# Values estimated by a neural network (not first-principles results)

Calculations on tetragonal VSiIr6 [P4/mmm] with ML-DFT-r2SCAN yield a spin-orbit-corrected cohesive energy E_coh of 6.4 eV per atom.

With ML-r2SCAN+rVV10 with HSE06 band edges, we obtain for Pna21 ZnSiN2(100) on Pm-3m SrTiO3(110), fit 4 a CBM of ZnSiN2 relative to SrTiO3 of 2.8 eV.

Calculations on tetragonal MnAs2Se4 [I-42m] with ML-r2SCAN shifted to the HSE06 gap yield an ideal PCE at 0.5 μm absorber thickness (direct transitions only) of 21 %.

Calculations on monoclinic BaSn(AsO4)2 [C2/m] with ML-r2SCAN shifted to the HSE06 gap yield an estimated blueshift of the absorption onset from the bandgap of 0.56 eV.

Calculations on Na2SnI2Cl2 [I4/mmm] with ML-DFT-HSE06 yield a n of 2.0.

Calculations on a V_Fe[0] center in mu-Nb7Fe6 (Fe-rich) with ML-DFT-r2SCAN yield a defect formation energy (no ionic relaxation) of 2.6 eV.

Calculations on monoclinic Rb2CeAg2S4 [C2/m] with ML-r2SCAN and r2SCAN+rVV10 yield an ωLO,max of 300 cm-1.

Calculations on monoclinic F2H7NO3S [P2_1/c] with ML-r2SCAN with spin–orbit coupling yield a r2SCAN gap with SOC of 6.8 eV.

Calculations on monoclinic Rb2SrPuO4 [P2_1/m] with ML-DFT-r2SCAN yield a B/G of 2.0.

Calculations on orthorhombic Zr5GaMg2 [Amm2] with ML-DFT-r2SCAN yield a visible light transmission (VLT) through a 10 nm film of 23 %.

Calculations on orthorhombic GaAs8 [Fmm2] with ML-DFT-r2SCAN yield an Im ε_inter at ħω = 1 eV of 11.

Calculations on orthorhombic Bi2P4AuIO18 [Pmm2] with ML-r2SCAN shifted to the HSE06 gap with spin–orbit coupling yield a refractive index at a wavelength of 589 nm of 2.0.

With ML-r2SCAN+rVV10 shifted to the HSE06 gap, we obtain for orthorhombic Cu4BrCl3 [Cmm2] a direct absorption onset at α = 10 μm⁻¹ of 4.1 eV.

Calculations on Cs2MnF5 [P4/mmm] with ML-r2SCAN+U shifted to the HSE06 gap yield a Δn(589 nm) of 0.05.

With ML-DFT-r2SCAN, we obtain for cubic HoCa [Pm-3m] an Im ε_inter at ħω = 0.5 eV of 34.

Calculations on orthorhombic K6Ir2O9 [Pmmn] with ML-r2SCAN with spin–orbit coupling yield a valence-band spin splitting Δv of 0.0 meV.